Machine-learning estimates, not calculations

[surrogate HSE06] 4H-SiC, B on C's site next to Te on Si's site: neutral complex dissociation energy = 3.06 eV
[estimated HSE06] θ-Al2O3, nearest-neighbor pair of a Sn_Al substitution and substitutional niobium on the aluminum sublattice: energy gain upon Nb_Al(0) + Sn_Al(0) → Nb_Al–Sn_Al(0) = 0.59 eV
[estimated HSE06] HfO2 in Pca21, V_Hf-Ni_i pair: binding energy in the neutral charge state = 6.15 eV
[surrogate HSE06] wurtzite GaN, nearest-neighbor pair of a Cu interstitial and substitutional Fe on the Ga sublattice: complex binding energy for total charge 0 = 1.2 eV
[estimated HSE06] diamond cubic Si in Fd-3m, complex of a La_Si substitution and a selenium atom occupying a silicon site: binding energy in the neutral charge state = 1.77 eV
[surrogate HSE06] diamond-cubic Ge, complex of Cu at an interstitial site and a single As atom replacing Ge at nearest-neighbour separation: neutral binding energy = 0.1 eV